Surrogate-model predictions for real and hypothetical materials (not calculations):

When LiSnO(AsO4) [C2/c, no. 15] is calculated with ML-DFT (r2SCAN), the low-frequency dielectric constant is 9.8. When TiSi [F-43m] is calculated with ML-HSEsol, the low-frequency dielectric constant is 23.8. We ran ML-r2SCAN and HSE06 on Cs2Tl3Cu3P3O16 [P21, no. 4] and found that its low-frequency dielectric constant is 9.7. We ran ML-r2SCAN0 on YSnF7 [P21, no. 4] and found that its low-frequency dielectric constant is 6.06. When ordered Cd0.8Zn0.2Se [Cmc21, no. 36] is calculated with ML-DFT (r2SCAN), the low-frequency dielectric constant is 9.9. When FeTa2F12 [P-1, no. 2] is calculated with ML-r2SCAN+U+rVV10 and HSE06, the low-frequency dielectric constant is 5.37. When CdIn4P4S [R3m] is calculated with ML-r2SCAN and r2SCAN+rVV10, the low-frequency dielectric constant is 11.8. We ran ML-r2SCAN+U and HSE06 on BeCo2V2O8 [C2/m, no. 12] and found that its low-frequency dielectric constant is 10.3. When InCrNbO7 [P-3] is calculated with ML-hybrid DFT (HSE06), the low-frequency dielectric constant is 15.0. When Ba4ZrHf3O12 [R-3m] is calculated with ML-r2SCAN and PBEsol+U, the low-frequency dielectric constant is 40.7. When Al35O3N33 [P3m1, no. 156] is calculated with ML-DFT (r2SCAN), the low-frequency dielectric constant is 8.2. When Hg3CrO4S2 [P21/c] is calculated with ML-r2SCAN+U, with HSE06's ε∞, the low-frequency dielectric constant is 12.8. We ran ML-r2SCAN and r2SCAN+rVV10 on Rb2RuBr6 [Fm-3m] and found that its low-frequency dielectric constant is 6.45. When BaZr3HClO8 [Cm, no. 8] is calculated with ML-r2SCAN and r2SCAN+rVV10, the low-frequency dielectric constant is 17.4. When Sc2ZnGeS3O3 [P21/c, no. 14] is calculated with ML-r2SCAN+U and HSE06, the low-frequency dielectric constant is 13.7. When Sr4Al3CoO10 [Cmmm, no. 65] is calculated with ML-HSEsol, the low-frequency dielectric constant is 13.8. When Sr2HfPbO6 [P21/c, no. 14] is calculated with ML-DFT (r2SCAN), the low-frequency dielectric constant is 23.3. When Ba2In2Te10As2S3 [P1] is calculated with ML-r2SCAN and r2SCAN+rVV10, the low-frequency dielectric constant is 21.8. When Ni37MnO38 [R-3] is calculated with ML-hybrid DFT (HSE06), the low-frequency dielectric constant is 11.8. We ran ML-DFT (r2SCAN) on RbLu3ScAuS9 [P-1, no. 2] and found that its low-frequency dielectric constant is 12.1. When ZnI2 [P-3m1] is calculated with ML-r2SCAN+U+rVV10 and HSE06, the low-frequency dielectric constant is 11.4. We ran ML-DFT (r2SCAN) on Rb2MgH4 [I4/mmm] and found that its low-frequency dielectric constant is 7.4. We ran ML-r2SCAN+U and HSE06 on Ce5Ta5InO20 [P1] and found that its low-frequency dielectric constant is 35.2. We ran ML-r2SCAN and r2SCAN+rVV10 on KNaBeCl4 [P21/m, no. 11] and found that its low-frequency dielectric constant is 6.52.